Machine-learning estimates, not calculations

According to surrogate HSE06, the Cu(Al)–F(i) complex in AlAs (aluminum arsenide) (remark: shallow levels aren't counted) has a transition level above valence band (0/-1) of 0.69 eV. At the ML-estimated HSE06 level, the Fe(Al)–O(i) complex in alpha-alumina (remark: shallow levels aren't counted) shows a transition level above valence band (+2/+1) of 0.51 eV. At the estimated HSE06 level, the Be(Sn)–Ga(Sn) complex in rutile tin dioxide (P42/mnm) (remark: shallow levels aren't counted) shows a transition level above valence band (-2/-3) of 2.11 eV. According to ML-predicted HSE06, the Ag(Y)–Ca(Y) complex in cubic yttrium oxide (Ia-3) (remark: shallow levels aren't counted) has a transition level above valence band (+1/0) of 0.5 eV. At the ML-HSE06 level, the Ti(Si)–H(i) complex in Si (silicon) (remark: shallow levels aren't counted) shows a transition level above valence band (+1/-1) of 0.72 eV. According to ML-predicted HSE06, Li on Al's site next to Te on N's site in wurtzite AlN (P63mc) (remark: shallow levels aren't counted) has a transition level above valence band (+1/0) of 1.91 eV. According to ML-predicted HSE06, Ga on Mg's site next to interstitial Mn in MgO (Fm-3m) (remark: shallow levels aren't counted) has a transition level above valence band (+4/+3) of 1.31 eV. At the ML-estimated HSE06 level, the Ba(Zn)–S(O) complex in ZnO (zinc oxide) (remark: shallow levels aren't counted) shows a transition level above valence band (+4/+2) of 0.39 eV.